Surrogate-model predictions

- Hf(0001) on YPO4(100) (zircon structure): surrogate r2SCAN+rVV10 (remark: this method failed a lab check: a work of adhesion's change between two substrates) separation work 1.48 J/m²
- P4/mmm TiAl(001) grown on Fm-3m SrO(100): surrogate r2SCAN+rVV10 (remark: this method failed a lab check: work of separation) ideal work of separation (W_sep) 1.32 J/m²